Estimates, from a fitted model

# ML-estimated band gap [eV]; ML-estimated shear modulus μ [gigapascals]; ML-estimated Debye temperature [K]; ML-estimated enthalpy of formation ΔH_f [eV/atom]; ML-estimated thermal conductivity [W m⁻¹ K⁻¹]
SrTi0.99Zr0.01O3: 3.21 109 515 -3.5 9.3
iron zinc fluoride (Fe₀.₈Zn₀.₂F₂): 5.15 34.4 419 -2.5 3.02
Ag8Ge0.1Sn0.9Se6: 0.82 12.7 152 -0.21 0.257
Li₂ZnBiTeBr₅: 1.93 9.5 155 -1.1 0.494
barium aluminum phosphide (Ba₃Al₂P₄): 1.78 27.5 278 -1.2 1.52
Ba3Sn1.05Bi1.95Se8: 0.92 19.7 187 -1.2 0.407
Fe₂SeI₂O₁₁: 2.37 24.2 294 -0.9 1.99
Na₃TaS₄ (sodium tetrathiotantalate): 3.08 11.0 215 -1.3 1.13
Al0.6Bi1.4S3: 1.39 20.2 216 -0.61 0.66
scandium gallium nitride (Sc₀.₁Ga₀.₉N): 3.46 97 599 -0.8 19.6
GaP₀.₅₁Sb₀.₄₉: 1.47 43.0 339 -0.35 11.2
IrGa0.4Al0.6O4: 0.88 108 543 -1.6 11.1
HgGeN₂: 1.65 63 342 0.15 8.9
barium indium telluride (BaIn₂Te₄): 1.52 13.5 152 -0.9 0.75
Ge₀.₈₆Pt₀.₁₄O₂: 3.34 88 543 -1.7 8.8
ScH₈Al₃F₆: 6.64 40.0 618 -1.9 3.41
Cd₀.₅Zn₀.₅S₀.₄Se₀.₆: 2.35 22.5 235 -0.8 3.57
Hf4O12Pd3Tb: 1.64 83 419 -2.9 2.76
La2.96Sc0.04AsS5Br2: 2.81 21.3 237 -1.9 0.86
rhenium technetium oxide (Re₀.₆₇Tc₀.₃₃O₂): 0.43 108 526 -1.6 13.2
cubic NaBr₀.₈F₀.₂ [Fm3̄m, no. 225]: 7.07 13.3 244 -2.0 2.13
ordered CrSn₀.₅Ge₀.₅S₃: 1.07 25.8 283 -0.67 1.39
Cu₁.₈₅Zn₀.₆₆Cd₀.₃₃Hg₀.₁₁SnS₄.₁: 1.32 26.7 280 -0.55 2.12
lutetium vanadium niobium oxide (LuV₀.₆Nb₀.₄O₄): 3.69 58 398 -3.2 4.86